Estimated by a model fitted to DFT

o-HfO2 (Pca21), Mg substituting for Hf immediately neighbouring a single Be interstitial by ML-HSE06 (remark: shallow levels aren't counted) -> -2/-4 charge-state transition energy above the VBM 5.84 eV
litharge-type SnO, diffusing Co interstitials carrying total charge 0 by ML-estimated r2SCAN -> energy barrier for diffusion (excluding formation) 0.57 eV
zircon-type HfSiO<sub>4</sub>, interstitial vanadium diffusion, q=+3 by ML-predicted r2SCAN -> migration barrier 0.8 eV
Al2O3 (R-3c), diffusing As interstitials in charge state +1, corundum by ML-estimated r2SCAN -> hopping barrier for long-range diffusion 2.15 eV
4H-SiC (P63mc), oxygen replacing a carbon atom paired with substitutional ruthenium on the silicon sublattice by estimated HSE06 -> pair binding energy at total charge -1 1.7 eV
Ag, interstitial He, fcc by ML-r2SCAN -> migration barrier 0.11 eV
zinc-blende SiGe (F-43m), Sn on Ge's site next to vanadium (V, which isn't a vacancy) on Si's site, an ordered alloy by ML-predicted HSE -> binding energy (isolated defects minus complex) for n-type limit, E_F = E_c 0.18 eV
monoclinic Ga2O3, first-neighbour pair formed by a single Fe atom replacing Ga and the Ni interstitial by ML-predicted HSE06 -> charge-conserving binding energy for Fe_Ga(0) + Ni_i(+2) → Fe_Ga–Ni_i(+2) 0.06 eV